{"formula": "MgGeO3", "sg": "C2/c", "case": "iron substitutional on germanium (Fe(Ge)), in the growth regime where the defect forms most readily", "xc": "ML-r2SCAN with HSE06 band edges", "remark": "further charges may be stable", "formation energy with the Fermi level at midgap [eV]": 1.17}
{"formula": "HgZnPI", "sg": "Pmma", "case": "interstitial hydrogen atom (H(i))", "xc": "an ML model of the study of a defect (r2SCAN+rVV10, against HSE06's band edges)", "remark": "further charges may be stable", "energy of formation of the defect with the Fermi energy at the gap centre, in the growth limit that favours it [eV]": 1.43}
{"formula": "Ca2PN3", "sg": "Cmc2_1", "case": "lithium substitutional on calcium (Li(Ca))", "xc": "an ML model of the study of a defect (r2SCAN, against HSE06's band edges, with one trapped carrier's self-interaction removed)", "remark": "further charges may be stable", "energy of formation of the defect with the Fermi energy at the gap centre, in the growth limit that favours it [eV]": 0.02}
{"formula": "InSiP3", "sg": "Pnma", "case": "oxygen substitutional on phosphorus (O(P)), in the growth regime where the defect forms most readily", "xc": "ML-r2SCAN with HSE06 band edges", "remark": "further charges may be stable", "formation energy with the Fermi level at midgap [eV]": 1.96}
{"formula": "GdMoO4Cl", "sg": "C2/m", "case": "Cl on O's site, in the growth that favours it most", "xc": "ML-r2SCAN with HSE06 band edges", "remark": "further charges may be stable", "formation energy with the Fermi level at midgap [eV]": 1.17}
{"formula": "Na2Zn11S12", "sg": "P-3m1", "case": "vacancy on the sulfur sublattice (V(S))", "xc": "an ML model of the study of a defect (r2SCAN+rVV10, against HSE06's band edges)", "remark": "further charges may be stable", "energy of formation of the defect with the Fermi energy at the gap centre, in the growth limit that favours it [eV]": 1.57}
{"formula": "La3CuSnSe7", "sg": "P6_3", "case": "vacancy on the tin sublattice (V(Sn)), in the growth regime where the defect forms most readily", "xc": "ML-r2SCAN with HSE06 band edges", "remark": "further charges may be stable", "formation energy with the Fermi level at midgap [eV]": 2.25}
{"formula": "NaBiNb4O4F16", "sg": "C2", "case": "hafnium substitutional on niobium (Hf(Nb)), in the growth regime where the defect forms most readily", "xc": "ML-r2SCAN with HSE06 band edges", "remark": "further charges may be stable", "formation energy with the Fermi level at midgap [eV]": -0.12}
{"formula": "Zn3Se2O", "sg": "Cc", "case": "interstitial oxygen (O(i)), in the growth regime where the defect forms most readily", "xc": "ML-r2SCAN with HSE06 band edges", "remark": "further charges may be stable", "formation energy with the Fermi level at midgap [eV]": 1.92}
{"formula": "Cu2SiSeS2", "sg": "Imm2", "case": "bromine substitutional on selenium (Br(Se)), in the growth regime where the defect forms most readily", "xc": "ML-r2SCAN with HSE06 band edges", "remark": "further charges may be stable", "formation energy with the Fermi level at midgap [eV]": 1.39}
{"formula": "AgInSeS", "sg": "Cc", "case": "holmium substitutional on indium (Ho(In)), in the growth regime where the defect forms most readily", "xc": "ML-r2SCAN+rVV10 with HSE06 band edges", "remark": "further charges may be stable", "formation energy with the Fermi level at midgap [eV]": 1.24}
{"formula": "Cu2Ga2TeS3", "sg": "C2", "case": "Al on Te's site, in the growth that favours it most", "xc": "ML-r2SCAN with HSE06 band edges", "remark": "further charges may be stable", "formation energy with the Fermi level at midgap [eV]": 3.05}
{"formula": "In2GeS4", "sg": "Pnma", "case": "manganese substitutional on germanium (Mn(Ge)), in the growth regime where the defect forms most readily", "xc": "ML-r2SCAN with HSE06 band edges", "remark": "further charges may be stable", "formation energy with the Fermi level at midgap [eV]": 0.44}
{"formula": "MgCu2Ge6Te4S6", "sg": "I-42m", "case": "gallium substitutional on germanium (Ga(Ge)), in the growth regime where the defect forms most readily", "xc": "ML-r2SCAN with HSE06 band edges", "remark": "further charges may be stable", "formation energy with the Fermi level at midgap [eV]": 0.54}
{"formula": "TlInCl6", "sg": "R-3c", "case": "interstitial hydrogen atom (H(i)), in the growth regime where the defect forms most readily", "xc": "ML-r2SCAN with HSE06 band edges", "remark": "further charges may be stable", "formation energy with the Fermi level at midgap [eV]": 0.14}
{"formula": "CaTi2O2(VO4)2", "sg": "P2_1/c", "case": "interstitial oxygen (O(i)), in the growth regime where the defect forms most readily", "xc": "ML-r2SCAN with HSE06 band edges", "remark": "further charges may be stable", "formation energy with the Fermi level at midgap [eV]": 2.18}
{"formula": "Bi2(SeO3)3", "sg": "P2_1/c", "case": "carbon substitutional on bismuth (C(Bi)), in the growth regime where the defect forms most readily", "xc": "ML-r2SCAN with HSE06 band edges", "remark": "further charges may be stable", "formation energy with the Fermi level at midgap [eV]": 2.44}
{"formula": "Cu2ZnSnSe2S2", "sg": "C2", "case": "interstitial hydrogen atom (H(i))", "xc": "an ML model of the study of a defect (r2SCAN, against HSE06's band edges)", "remark": "further charges may be stable", "energy of formation of the defect with the Fermi energy at the gap centre, in the growth limit that favours it [eV]": 1.45}
{"formula": "Hf15ZrO32", "sg": "Im-3m", "case": "silicon substitutional on hafnium (Si(Hf)), in the growth regime where the defect forms most readily", "xc": "ML-r2SCAN with HSE06 band edges", "remark": "further charges may be stable", "formation energy with the Fermi level at midgap [eV]": 2.51}
{"formula": "Sr2Ta2O7", "sg": "C2/m", "case": "vacancy on the tantalum sublattice (V(Ta)), in the growth regime where the defect forms most readily", "xc": "ML-r2SCAN with HSE06 band edges", "remark": "further charges may be stable", "formation energy with the Fermi level at midgap [eV]": 5.51}
{"formula": "CaCdSn2S4", "sg": "P2/m", "case": "tin on the calcium site (Sn(Ca)), in the growth regime where the defect forms most readily", "xc": "ML-r2SCAN+rVV10 with HSE06 band edges", "remark": "further charges may be stable", "formation energy with the Fermi level at midgap [eV]": 0.04}
{"formula": "CaZn15S16", "sg": "Pm", "case": "vacancy on the zinc sublattice (V(Zn)), in the growth regime where the defect forms most readily", "xc": "ML-r2SCAN+rVV10 with HSE06 band edges", "remark": "further charges may be stable", "formation energy with the Fermi level at midgap [eV]": 1.07}
{"formula": "Cu2CdGeS4", "sg": "Pmn2_1", "case": "interstitial oxygen atom (O(i)), in the growth regime where the defect forms most readily", "xc": "ML-r2SCAN with HSE06 band edges", "remark": "further charges may be stable", "formation energy with the Fermi level at midgap [eV]": 2.34}
{"formula": "Na2HfSn2O7", "sg": "P-1", "case": "Na vacancy, in the growth that favours it most", "xc": "ML-r2SCAN with HSE06 band edges", "remark": "further charges may be stable", "formation energy with the Fermi level at midgap [eV]": 1.06}
{"formula": "PbP7", "sg": "P2_1/c", "case": "arsenic substitutional on phosphorus (As(P)), in the growth regime where the defect forms most readily", "xc": "ML-r2SCAN with HSE06 band edges", "remark": "further charges may be stable", "formation energy with the Fermi level at midgap [eV]": -0.04}
{"formula": "SnB2O4", "sg": "Pbcn", "case": "silicon substitutional on boron (Si(B))", "xc": "an ML model of the study of a defect (r2SCAN, against HSE06's band edges, with one trapped carrier's self-interaction removed)", "remark": "further charges may be stable", "energy of formation of the defect with the Fermi energy at the gap centre, in the growth limit that favours it [eV]": 1.91}
{"formula": "Pb2SbI", "sg": "R-3m", "case": "interstitial indium atom (In(i))", "xc": "an ML model of the study of a defect (r2SCAN+rVV10, against HSE06's band edges)", "remark": "further charges may be stable", "energy of formation of the defect with the Fermi energy at the gap centre, in the growth limit that favours it [eV]": 1.84}
{"formula": "Be2SnGeAs4", "sg": "I-4", "case": "aluminum substitutional on tin (Al(Sn)), in the growth regime where the defect forms most readily", "xc": "ML-r2SCAN with HSE06 band edges", "remark": "further charges may be stable", "formation energy with the Fermi level at midgap [eV]": -0.21}
{"formula": "Sr2SiO4", "sg": "P2_1/c", "case": "lithium substitutional on strontium (Li(Sr)), in the growth regime where the defect forms most readily", "xc": "ML-r2SCAN with HSE06 band edges", "remark": "further charges may be stable", "formation energy with the Fermi level at midgap [eV]": -0.27}
{"formula": "BaZn(BO3)Cl", "sg": "P-6", "case": "fluorine substitutional on oxygen (F(O)), in the growth regime where the defect forms most readily", "xc": "ML-r2SCAN with HSE06 band edges", "remark": "further charges may be stable", "formation energy with the Fermi level at midgap [eV]": 0.91}
{"formula": "AgZn2AlS4", "sg": "I-42m", "case": "P on S's site, in the growth that favours it most", "xc": "ML-r2SCAN with HSE06 band edges", "remark": "further charges may be stable", "formation energy with the Fermi level at midgap [eV]": 1.22}